Machine-learning estimates, not calculations

estimated HSE06 predicts that Y in place of one Hf atom beside Be replacing a Hf atom in monoclinic HfO2 [P21/c] (remark: shallow levels aren't counted) has a transition level above valence band (+1/0) of 0.62 eV.
surrogate HSE06 predicts that the Re_Zr substitutional defect next to the B_Zr substitutional defect in monoclinic ZrO2 (remark: shallow levels aren't counted) has a +2/+1 ionization level above the VBM of 2.51 eV.
ML-HSE06 predicts that the Co_i defect in the first coordination shell of the Cu_i defect in 3C-SiC (remark: shallow levels aren't counted) has a thermodynamic +3/+2 level above the valence band of 0.13 eV.
ML-predicted HSE06 predicts that one K atom in an interstitial position immediately neighbouring a vacancy left by a missing B atom in zinc-blende BAs (remark: shallow levels aren't counted) has a +1/0 level, VBM-referenced of 0.07 eV.
ML-predicted HSE06 predicts that a complex of lanthanum replacing an aluminum atom and a beryllium atom at an interstitial site in α-Al2O3 (remark: shallow levels aren't counted) has an energy of the +3/+2 transition above the valence band top of 0.11 eV.
surrogate HSE06 gives a nearest-neighbor pair of a K_Zr substitution and F substituting for O in Hf0.5Zr0.5O2 in hafnia's polar orthorhombic form, with Hf and Zr in alternate (001) planes (remark: shallow levels aren't counted) a (-2/-4) level measured from the valence band maximum of 5.52 eV.
ML-HSE06 predicts that a nearest-neighbor pair of a Nb_Zn substitution and F in place of one O atom in wurtzite ZnO (remark: shallow levels aren't counted) has a +3/+2 level, VBM-referenced of 1.51 eV.
surrogate HSE06 gives Sr in place of one In atom next to Y on the Ga site in InGaZnO4 [P2/m] (an ordered alloy) (remark: shallow levels aren't counted) a 0/-1 level relative to the VBM of 0.52 eV.
ML-estimated HSE06 predicts that the nearest-neighbour configuration of the Mg-on-La substitution and Sc at a site normally held by La in hexagonal La2O3 [P-3m1] (remark: shallow levels aren't counted) has a ε(-1/-2) above the valence band maximum of 5.14 eV.
surrogate HSE06 predicts that Na on Ge's site next to W on Ge's site in rutile GeO2 (remark: shallow levels aren't counted) has a transition level above valence band (0/-1) of 1.08 eV.
estimated HSE06 gives the Ag_Si-Fe_i pair in diamond cubic Si [Fd-3m] (remark: shallow levels aren't counted) a (0/-1) level measured from the valence band maximum of 0.71 eV.
ML-predicted HSE06 predicts that the S_O-Sr_Mg complex in B1 MgO (remark: shallow levels aren't counted) has a +3/+2 ionization level above the VBM of 0.33 eV.